Q: What does ML-r2SCAN with HSE06's shift give for amorphous Fe74La26 oxide (remark: a learned potential made the glass; this method failed a lab check)?
A: The predicted Tauc band gap is 4.08 eV.

Task: estimate the ML-r2SCAN+rVV10 result for a Rh(100) contact to 1L HfS2.
Answer: work per unit area to rigidly separate the interface 2.02 J/m²

Task: estimate the ML-DFT (r2SCAN) result for heidornite (Na2Ca3B5O18S2H2Cl).
Answer: predicted band gap E_g 6.35 eV

Task: estimate the ML-DFT (r2SCAN) result for the (114) surface of LaNi2Si5 in Immm.
Answer: WF 4.10 eV

Task: estimate the ML-r2SCAN with HSE06's shift result for amorphous Sn32Sb30Te27Se11 (remark: a learned potential made the glass; this method failed a lab check).
Answer: predicted Tauc band gap 0.31 eV

Q: What does ML-r2SCAN+rVV10 give for I4/mmm In(101) on F-43m BN(110) (remark: this method failed a lab check)?
A: The work of separation is 0.45 J/m².

Q: What does ML-DFT (r2SCAN) give for LaNi2Ge2 in P4/nmm?
A: The incompressibility is 122 GPa.

Task: estimate the ML-hybrid DFT (HSE06) result for orthorhombic GaCoLa2O6 in Pmma, #51.
Answer: predicted band gap E_g 3.27 eV

Q: What does ML-DFT (r2SCAN) give for a (331) slab of cubic Mo2Mg in Fd-3m, #227?
A: The WF is 3.83 eV.

Q: What does ML-r2SCAN+rVV10 give for amorphous Ge4Sb18Se78 (remark: a learned potential made the glass)?
A: The formation energy is -0.05 eV/atom.

Q: What does ML-r2SCAN+rVV10 give for FrSn2Se4 in Cm?
A: The predicted band gap E_g is 1.61 eV.

Task: estimate the ML-hybrid DFT (HSE06) result for BaSn2S3 in C2/c.
Answer: predicted band gap E_g 1.57 eV